Q: What does ML-r2SCAN with HSE06 band edges give for interstitial H in BaSnO3 (R-3) (in the growth that favours it most) (remark: further charges may be stable)?
A: The formation energy with Fermi level in mid gap is 0.1 eV.

Q: What does ML-r2SCAN with HSE06 band edges give for a Zn self-interstitial in Zn3BeTe4 (No. 215) (growth conditions giving the lowest defect formation energy) (remark: further charges may be stable)?
A: The formation energy with Fermi level in mid gap is 2.8 eV.

Q: What does ML-r2SCAN+rVV10 with HSE06 band edges give for H at an interstitial site in MgHgCa2S4 (No. 121) (growth conditions giving the lowest defect formation energy) (remark: further charges may be stable)?
A: The formation energy with Fermi level in mid gap is 0.9 eV.

Q: What does ML-r2SCAN with HSE06 band edges give for Sn vacancy in Be2SnSiP4 (I-4) (in the growth that favours it most) (remark: further charges may be stable)?
A: The formation energy with Fermi level in mid gap is 2.9 eV.

Q: What does ML-r2SCAN with HSE06 band edges give for a F-for-O substitution in YSc3O6 (No. 11) (growth conditions giving the lowest defect formation energy) (remark: further charges may be stable)?
A: The formation energy with Fermi level in mid gap is -1.9 eV.

Q: What does ML-r2SCAN with HSE06 band edges give for a Ca vacancy defect in Ca6HfO8 (No. 225) (growth conditions giving the lowest defect formation energy) (remark: further charges may be stable)?
A: The formation energy with Fermi level in mid gap is 0.5 eV.

Q: What does ML-r2SCAN+rVV10 with HSE06 band edges give for a S vacancy defect in La4N2Se2S (No. 12) (growth conditions giving the lowest defect formation energy) (remark: further charges may be stable)?
A: The formation energy with Fermi level in mid gap is -0.4 eV.

Q: What does ML-r2SCAN with HSE06 band edges give for a Se-for-Te substitution in Co2Ge3Te3 (No. 148) (growth conditions giving the lowest defect formation energy) (remark: further charges may be stable)?
A: The formation energy with Fermi level in mid gap is 0.1 eV.

Task: estimate the ML-r2SCAN with HSE06 band edges result for La vacancy in La2PdSe4 (I-43m) (in the growth that favours it most) (remark: further charges may be stable).
Answer: formation energy with Fermi level in mid gap 1.8 eV

Q: What does ML-r2SCAN with HSE06 band edges give for a vanadium-for-In substitution in CuMg2InS4 (No. 121) (growth conditions giving the lowest defect formation energy) (remark: further charges may be stable)?
A: The formation energy with Fermi level in mid gap is 0.8 eV.

Q: What does ML-r2SCAN with HSE06 band edges give for an Al vacancy defect in Ga2AlP3 (No. 198) (growth conditions giving the lowest defect formation energy) (remark: further charges may be stable)?
A: The formation energy with Fermi level in mid gap is 3.2 eV.

Task: estimate the ML model of the study of a defect (r2SCAN, against HSE06's band edges) result for P at an interstitial site in Al2Si2O7 (No. 15) (remark: further charges may be stable).
Answer: defect's formation energy in mid-gap, under the growth that favours it 5.2 eV

Task: estimate the ML-r2SCAN with HSE06 band edges result for a C-for-As substitution in ScAsO4 (No. 141) (growth conditions giving the lowest defect formation energy) (remark: further charges may be stable).
Answer: formation energy with Fermi level in mid gap 1.5 eV

Task: estimate the ML-r2SCAN with HSE06 band edges result for a Cl-for-O substitution in Ba2LuNbO6 (No. 129) (growth conditions giving the lowest defect formation energy) (remark: further charges may be stable).
Answer: formation energy with Fermi level in mid gap 0.9 eV

Q: What does ML-r2SCAN with HSE06 band edges give for a Cd vacancy defect in AgCd2GaS4 (No. 121) (growth conditions giving the lowest defect formation energy) (remark: further charges may be stable)?
A: The formation energy with Fermi level in mid gap is 1.6 eV.

Task: estimate the ML-r2SCAN with HSE06 band edges result for a C-on-Ga antisite defect in GaC (No. 160) (growth conditions giving the lowest defect formation energy) (remark: further charges may be stable).
Answer: formation energy with Fermi level in mid gap 3.5 eV